ML-r²SCAN gives O13Sc2Zr5 (P1, no. 1) a density ρ of 5.42 g/cm³.
ML-r²SCAN gives Ag2Al4Cu6Zn (P-1, no. 2) an energy width ΔE of the hyperbolic window of 0.000 eV.
ML-r2SCAN + SOC gives Y2(SiN2)3 (R-3c) a k-linear spin-splitting coefficient of the valence band of 0.0000 eV Å.
ML-r²SCAN predicts that CuMg3Pt6Zn2 (P212121, no. 19) has a ρλ product along the best axis of 11.2 ×10⁻¹⁶ Ω m².